Calculated results with some random noise added

## monoclinic HfO2 (space group P21/c), S on O's site next to Si on Hf's site
approximate HSE06 results
remark: some electrons of S_O–Si_Hf(-2) may be the host's own; some electrons of Si_Hf(-2) may be the host's own; a level of S_O–Si_Hf may be missing
binding energy (positive if they attract) (S_O(0) + Si_Hf(-2) → S_O–Si_Hf(-2)): 1.43 eV

## α-Al2O3, missing O atom (VO)
approximate HSE06 results
transition level above valence band (+1/0): 4.5 eV